Task: estimate the ML-HSEsol result for Ti2Co2SnTe (P-4m2, tetragonal).
Answer: predicted energy gap 1.3 eV